Al₂O(311) slab (No. 225)
functional: ML-DFT (r2SCAN)
surface energy: 0.48 J/m2

Be₃Cu(111) slab (No. 223)
functional: ML-DFT (r2SCAN)
surface energy: 2.16 J/m2